Surrogate-model predictions

formula & method & remark & interfacial work of separation [J m⁻²] \\
\hline
hexagonal ScB2 (11-20)/orthorhombic W2C (010) stack & ML-predicted r²SCAN+rVV10 & - & 4.83 \\
Y (0001) in contact with W2B (101) (CuAl2 structure) & ML-predicted r²SCAN+rVV10 & this method has passed no lab check, and failed one on pairs that react & 3.7 \\